Surrogate-model predictions

tetragonal Ta5Ge3(110)/cubic CoSi2(111) stack / ML-predicted r2SCAN+rVV10 / ideal work of separation (W_sep): 3.59 J/m^2
hexagonal Sm(0001)/TiAl3-type NbGa3(101) stack / ML-predicted r2SCAN+rVV10 / ideal work of separation (W_sep): 2.92 J/m^2
hexagonal La10Si8O3(10-10)/orthorhombic BaPdS2(010) stack / ML-predicted r2SCAN+rVV10 (remark: this method failed a lab check: work of separation) / ideal work of separation (W_sep): 1.35 J/m^2
hexagonal LaGa2(10-11)/hexagonal Zr3Al3C5(0001) stack / ML-predicted r2SCAN+rVV10 / ideal work of separation (W_sep): 2.13 J/m^2
Im-3m Mo(110) on P63/mmc MoSe2(0001) / ML-predicted r2SCAN+rVV10 (remark: this method failed a lab check: work of separation) / ideal work of separation (W_sep): 1.48 J/m^2
monoclinic Lu2WO6(001)/orthorhombic Ca3SiO(001) stack / ML-predicted r2SCAN+rVV10 / ideal work of separation (W_sep): 1.73 J/m^2
tetragonal Ti4O5(001)/W5Si3-type V5Si3(100) stack / ML-predicted r2SCAN+rVV10 / ideal work of separation (W_sep): 3.29 J/m^2
cubic HfRu(110)/NaCl-type InTe(100) stack / ML-predicted r2SCAN+rVV10 / ideal work of separation (W_sep): 2.22 J/m^2
hexagonal Nb2GaC(0001)/cubic ScS(100) stack / ML-predicted r2SCAN+rVV10 / ideal work of separation (W_sep): 2.51 J/m^2
hexagonal MoC(10-11)/orthorhombic YGe(010) stack / ML-predicted r2SCAN+rVV10 / ideal work of separation (W_sep): 3.35 J/m^2
I4/mmm TiGa3(001) on Fm-3m Ag(100) / ML-predicted r2SCAN+rVV10 / ideal work of separation (W_sep): 2.18 J/m^2
spinel ZnRh2O4(110)/pyrite-type PtAs2(110) stack / ML-predicted r2SCAN+rVV10 / ideal work of separation (W_sep): 2.49 J/m^2
hexagonal NbB2(0001)/orthorhombic AlGaN2(010) [wurtzite (10-10)] stack / ML-predicted r2SCAN+rVV10 (remark: this method failed a lab check: work of separation) / ideal work of separation (W_sep): 3.2 J/m^2
body-centered cubic Li(110)/rhombohedral BaSiF6(11-20) stack / ML-predicted r2SCAN+rVV10 (remark: this method failed a lab check: work of separation) / ideal work of separation (W_sep): 0.76 J/m^2
monoclinic ZrTe3(001)/face-centered cubic Rh(100) stack / ML-predicted r2SCAN+rVV10 / ideal work of separation (W_sep): 2.07 J/m^2
β-DyH2(111)/cubic AuZn(110) stack / ML-predicted r2SCAN+rVV10 / ideal work of separation (W_sep): 2.08 J/m^2
orthorhombic AuSn4(001)/fluorite-type PtIn2(111) stack / ML-predicted r2SCAN+rVV10 / ideal work of separation (W_sep): 1.23 J/m^2
antifluorite Ir2P(110)/rhombohedral Bi(0001) stack / ML-predicted r2SCAN+rVV10 / ideal work of separation (W_sep): 1.43 J/m^2
LaPO4(010) with a Cu(111) overlayer / ML-predicted r2SCAN+rVV10 (remark: this method failed a lab check: a work of adhesion's change between two substrates) / separation work: 0.58 J/m^2
I4/mcm W5Si3(110) on Pmc21 ScAlN2(010) [wurtzite (10-10)] / ML-predicted r2SCAN+rVV10 (remark: this method failed a lab check: work of separation) / ideal work of separation (W_sep): 2.74 J/m^2
monoclinic Pd5B2(100)/orthorhombic Ir2Si(010) stack / ML-predicted r2SCAN+rVV10 / ideal work of separation (W_sep): 3.62 J/m^2
W(110) on V-ended VB2(0001) (aluminium diboride structure) / ML-predicted r2SCAN+rVV10 (remark: this method has passed no lab check, and failed one on pairs that react) / separation work: 6.4 J/m^2
orthorhombic SiSe2(010)/orthorhombic YF3(010) stack / ML-predicted r2SCAN+rVV10 / ideal work of separation (W_sep): 0.23 J/m^2
tetragonal TiAl(101)/cubic ScPdSb(110) stack / ML-predicted r2SCAN+rVV10 (remark: this method failed a lab check: work of separation) / ideal work of separation (W_sep): 2.5 J/m^2
cubic HfRu(100)/cubic MgAu(110) stack / ML-predicted r2SCAN+rVV10 / ideal work of separation (W_sep): 3.14 J/m^2
hexagonal Zr5Al3C(0001)/hexagonal VB2(10-11) stack / ML-predicted r2SCAN+rVV10 / ideal work of separation (W_sep): 4 J/m^2
VB(101) with a Pb(001) overlayer / ML-predicted r2SCAN+rVV10 (remark: this method has passed no lab check, and failed one on pairs that react) / separation work: 1.69 J/m^2
hexagonal La10Si8O3(10-10)/hexagonal WS2(0001) stack / ML-predicted r2SCAN+rVV10 (remark: this method failed a lab check: work of separation) / ideal work of separation (W_sep): 0.86 J/m^2
monoclinic Ba2TiO4(001)/scheelite-type CaZnF4(101) stack / ML-predicted r2SCAN+rVV10 / ideal work of separation (W_sep): 0.98 J/m^2
cubic CoSi(110)/orthorhombic YSi(010) stack / ML-predicted r2SCAN+rVV10 / ideal work of separation (W_sep): 2.6 J/m^2
Fm-3m Ag(111) on C2/c Ta6S(001) / ML-predicted r2SCAN+rVV10 / ideal work of separation (W_sep): 2.96 J/m^2
Fm-3m La(100) on R-3m RbYS2(10-14) / ML-predicted r2SCAN+rVV10 (remark: this method failed a lab check: work of separation) / ideal work of separation (W_sep): 0.85 J/m^2